Estimates for ideal, clean interfaces

According to surrogate r2SCAN+rVV10, Mo3Ge(100)/CaZn2As2(0001) (remark: this method failed a lab check: work of separation) has a work of separation of 2.5 J/m². At the surrogate r2SCAN+rVV10 level, Co(0001) on VC(001) (rock salt structure) (remark: this method has passed no lab check, and failed one on pairs that react) shows a work of separation of 3.4 J/m². At the surrogate r2SCAN+rVV10 level, Cs(100)/AuSn(10-10) shows a work of separation of 1.1 J/m². At the surrogate r2SCAN+rVV10 level, Pm-3m AuZn(111) on R-3m Al4C3(0001) (remark: this method failed a lab check: work of separation) shows a work of separation of 1.3 J/m². According to surrogate r2SCAN+rVV10, CuSe2(010)/Bi3Se4(0001) has a work of separation of 0.3 J/m². At the surrogate r2SCAN+rVV10 level, NbRu(110)/ZrSi(010) shows a work of separation of 4.7 J/m². At the surrogate r2SCAN+rVV10 level, Ti5Si4(101)/Ba2ZnAs2(010) (remark: this method failed a lab check: work of separation) shows a work of separation of 1.2 J/m². At the surrogate r2SCAN+rVV10 level, P-31m CdAs2O6(10-11) on F-43m ZnS(110) shows a work of separation of 0.3 J/m². According to surrogate r2SCAN+rVV10, Ta(100)/HfS2(0001) (remark: this method failed a lab check: work of separation) has a work of separation of 2.1 J/m². According to surrogate r2SCAN+rVV10, AgScO2(01-12)/BeO(11-20) has a work of separation of 1.7 J/m². According to surrogate r2SCAN+rVV10, WSi2(101)/TaRu(101) has a work of separation of 4.4 J/m². At the surrogate r2SCAN+rVV10 level, YSi(111)/CsF(100) (remark: this method failed a lab check: work of separation) shows a work of separation of 0.6 J/m².